Approximate values from a learned model for known or invented materials (not simulated directly).

Calculations on CrLaO6Te [C2, no. 5] with ML-r²SCAN+U yield a gap to the next-higher conduction band in the same spin channel of 0.3 eV.
With ML-r2SCAN, we obtain for a (211)-oriented surface of BiTiO3 (bismuth titanium oxide) [Pm-3m, no. 221] an average surface stress (fxx + fyy)/2 (positive in tension) of 1.1 N/m.
With ML-r²SCAN+rVV10, we obtain for Tb6CoSb2 (terbium cobalt antimonide) [P-62m, no. 189] (remark: 4f moments left out) a logarithmic volume derivative of the magnetic moment of 1.1.
Calculations on Ga2HgS3Se [P1, no. 1] with ML-r2SCAN yield a crystal density of 5.2 g/cm³.